In place of calculations or measurements, all entries below give a machine-learned model's estimate of what the named method would yield. Some random noise has been added.

Modelling Se substituting for Si placed at the NbIr (relaxed from COD 2310164)-on-SiGe(001) interface (remark: an idealized interface) with ML-r2SCAN, one finds that the minimum segregation energy (interface minus semiconductor interior, at the most favourable site) is -1.2 eV.
Q: What is the ML-HSE06 pair binding energy for a vacancy left by a missing O atom with an interstitial Ru atom as its nearest neighbour in ZnO (P63mc) (remark: all defects neutral)? A: 1.8 eV.
For the nearest-neighbour configuration of Pt at a site normally held by Zn and Mo at an interstitial site in ZnO (P63mc), the pairing energy (isolated neutral defects minus neutral pair, positive if bound) at the ML-HSE06 level of theory is 4.47 eV.
When Si occupying one B site immediately neighbouring an interstitial O atom in cubic BN is treated with ML-HSE06, the binding energy (cost of moving the two defects far apart, all species neutral) is 3.3 eV.
Checked the ML-r2SCAN work of separation (relaxed, with the impurity staying on whichever surface gives the lower energy) for an overlayer of Ti(0001) on FeB-type TiB(210) with an amount of C equivalent to 0.56 ML at the buried interface (remark: not checked against measurements) and got 4.09 J/m2.
The predicted defect-pair binding energy (all species neutral, positive for attraction) for the Cl-on-O substitution as a nearest neighbour of the Au interstitial in rock-salt MgO, using ML-HSE06, is 2.64 eV.
Estimated pair stabilization energy (energy saved by combining two neutral defects into a neutral complex) for a pair of adjacent defects in C comprising Sc on the C sublattice and Ni at a site normally held by C (ML-HSE06): about 2.40 eV.
Going by ML-r2SCAN+rVV10, the relaxed work of separation (cost per unit area of detaching the film, with the impurity on the more favourable face) for Cu(111) deposited over C at a dose of 2.0e14 cm^-2 on NiGe(210) (MnP structure) (remark: this method has passed no lab check, and failed one on pairs that react) should be 2.4 J/m2.
We consider Na at a site normally held by Si next to the Ag_i defect in SiGe, ordered as zinc blende (the real alloy is random), for which the ML-HSE06 pair binding energy (energy of the isolated neutral defects minus that of the neutral pair) is 3.17 eV.
